formula & space group & system & functional & remark & result \\
\hline
TlHCO2 & Pnna & Pb_Tl center & ML-DFT-HSE06 & further charges may be stable & (+1/0) defect level above the top of the valence band 3.54 eV \\
Fd-3m YNi2(110) on top of Fm-3m KF(100) & - & - & ML-r2SCAN+rVV10 & this method failed a lab check & work of separation W_sep 0.74 J m⁻² \\
a-Bi0.45Zr0.35Al0.2O1.68 & - & - & ML-r2SCAN with HSE06's shift & a learned potential made the glass; this method failed a lab check & predicted E_g (Tauc) 3.64 eV \\
junction between KTaO3 and SrHfO3 (substrate: NdScO3(001)) & - & - & an ML model of a dielectric-dependent hybrid + SOC & this method failed a lab check & barrier height for holes going from KTaO3 to SrHfO3 0.31 eV \\
C18H20N8NiO2 & P-1 & - & ML-r2SCAN+rVV10 & - & ΔH_f -0.08 eV per atom \\
P4_2/mnm RuO2(110) on top of Fm-3m RbF(100) & - & - & ML-r2SCAN+rVV10 with HSE06 band edges & this method failed a lab check & Schottky barrier height for electrons 3.69 eV \\
Pt2Ca5 & C2/c & - & ML-DFT-r2SCAN & - & shear modulus μ 16.3 GPa \\
La3In on 6H-SiC(0001) & - & - & ML-DFT-r2SCAN & - & specific interface energy γ_i 1.12 J m⁻² \\
Au3N4 & Immm & - & ML-PBEsol + SOC & - & electron-phonon resistivity at 300 K 28.6 μΩ cm \\
ScAgTe2 & I-42d & - & ML-r2SCAN+rVV10, quasi-harmonic to first order & - & α_V/3 at room temperature (r2SCAN) 4.1 ppm/°C \\
Ga21Al8Y9Ba & P-1 & - & ML-DFT-r2SCAN & - & electron-phonon resistivity at 300 K 45.7 μΩ cm \\
Li6(BO4)(BO3) & P21 & (10-2) surface & ML-DFT-r2SCAN & - & E_vac − E_VBM 4.86 eV \\
YBr2Cl & C2/m & - & ML-r2SCAN+rVV10 & without LO-TO splitting & highest-frequency Γ mode without LO–TO splitting 261 1/cm \\
ScNiSi/AlN(000-1) Schottky contact & - & - & ML-DFT-r2SCAN & - & specific interface energy γ_i 1.86 J m⁻² \\
Bi30P21Pb14 & P2_1/m & neutral V_Bi center, bismuth-rich environment & ML-DFT-r2SCAN & - & defect formation enthalpy ΔH_f -0.09 eV \\
junction between PbTiO3 and LaAl0.25Ga0.75O3 (substrate: YSc0.25In0.75O3(001)) & - & - & an ML model of a dielectric-dependent hybrid + SOC & this method failed a lab check & barrier height for holes going from PbTiO3 to LaAl0.25Ga0.75O3 1.03 eV \\
amorphous Ge38Sb25Se37 & - & - & an ML model of a learned potential & - & density 5.08 g cm⁻³ \\
TiH2/AlGaN2(0001) Schottky contact & - & - & ML-DFT-r2SCAN & - & specific interface energy γ_i -0.62 J m⁻² \\
amorphous Ge1O1.22N0.52 on 4H-SiC & - & - & ML-r2SCAN with hybrid band edges & a learned potential made the glass; this method failed a lab check & CBO (Ge1O1.22N0.52 minus 4H-SiC) -0.29 eV \\
Mn2Bi3SbSeS7(111) surface & Cm & - & ML-DFT-r2SCAN & - & γ_surf 0.35 J m⁻² \\
MgNaH3 & C2/m & - & ML-DFT-r2SCAN & - & bulk modulus 30.7 GPa \\
YIr2/SiGe(100) Schottky contact & - & - & ML-DFT-r2SCAN & - & specific interface energy γ_i 0.05 J m⁻² \\
InRh4As3(100) surface & Imm2 & - & ML-DFT-r2SCAN & - & electron work function 4.75 eV \\
BiZnSr2P & P2_1/m & Cs_Sr center, growth conditions giving the lowest defect formation energy & ML-r2SCAN+rVV10 with HSE06 band edges & further charges may be stable & formation energy with the Fermi level at midgap 1.10 eV \\